Estimates, from a fitted model

ML-estimated bulk modulus [GPa]:
Rb<sub>6</sub>Al<sub>2</sub>PdS<sub>7</sub>: 22.6
barium cuprate: 85
Li24Si135.99P0.01: 86
GdAgO<sub>2</sub>: 108
ZrCrAlN: 153
Mo0.75W0.25C1.007: 370
Ca<sub>3</sub>Mn<sub>4</sub>Ge<sub>2</sub>Se<sub>6</sub>O<sub>23</sub>: 61
Ba0.2Sr0.8N2O6: 33.4
Zr3O2: 189
GdInSe<sub>3</sub>: 55
Mn<sub>4</sub>Si<sub>11</sub>: 148
MgSnO<sub>2</sub>: 61
BaBeBrF3: 40.3
TiNi<sub>2</sub>Sn<sub>0.95</sub>In<sub>0.05</sub>: 151
NaCoSe<sub>2</sub>: 53
TaAu3: 192